# Machine-learning estimates for real and hypothetical materials (not calculations)

We ran ML-r2SCAN meta-GGA on orthorhombic Al₂HfMgN₄ (space group Pmn2₁) and found that its low-frequency dielectric constant is 9.8. We ran ML-r2SCAN+rVV10 on tetragonal AgTaF₆(001) deposited on cubic MgO(100) (remark: this method failed a lab check) and found that its work of separation is 0.72 J/m^2. When hexagonal TaB₂(0001) deposited on cubic SrO(100), coincidence cell 2 is calculated with ML-r2SCAN+rVV10 (remark: this method failed a lab check), the work of separation is 1.18 J/m^2. We ran ML-r2SCAN+rVV10 on orthorhombic SrHfO₃(001) deposited on trigonal CaMg₂N₂(0001) (remark: this method failed a lab check) and found that its work of separation is 1.15 J/m^2.